Learned estimates of DFT results for known or invented materials:

## Tl<sub>2</sub>Hg<sub>5</sub>Sb<sub>2</sub>Te<sub>10</sub>Pt<sub>2</sub> [P2<sub>1</sub>/c]
ML-r2SCAN+rVV10 results
ω<sub>p</sub>: 1.30 eV

## Pnma Ru<sub>2</sub>Si (001) on a Pnma FeB (001) substrate
ML-r2SCAN+rVV10 results
remark: this method failed a lab check
W<sub>sep</sub>: 4.22 J m⁻²

## V<sub>2</sub>AgAsO<sub>8</sub> [P-3m1], (01-12) face
ML-DFT (r2SCAN) results
surface energy: 0.39 J m⁻²

## ZrSi<sub>2</sub> on ZnO (000-1)
ML-DFT (r2SCAN) results
interface energy: -2.94 J m⁻²

## PtAg<sub>2</sub>Cd<sub>2</sub>K<sub>3</sub>O<sub>8</sub> [P-42m], neutral oxygen-site vacancy (V<sub>O</sub>), O-rich conditions
ML-DFT (r2SCAN) results
E<sub>f</sub>: 0.58 eV

## Bi-II, dilute Cr impurity
ML-r2SCAN+rVV10 results
heat of solution with respect to the pure elemental solute: 1.31 eV

## Mg<sub>2</sub>Li<sub>2</sub>SiTe [R-3m], neutral silicon-site vacancy (V<sub>Si</sub>), Si-rich conditions
ML-r2SCAN+rVV10 results
E<sub>f</sub>: 2.67 eV

## ZrHf3Ir4 [Cmmm]
ML-DFT-PBEsol results
ρ(300 K): 19.1 uOhm cm